According to ML-r²SCAN, Bi2Fr3O12V3 in No. 6 has a ρ of 6.05 g/cm³.